ML estimates for known or invented materials:

TlBiS2(0001)/ZnSiO3(110) | ML-r2SCAN+rVV10 | interface dipole (ID) -0.9 eV
NbFeSb(110)/LuVO4(100) | ML-r2SCAN+rVV10 | interface dipole (ID) -0.5 eV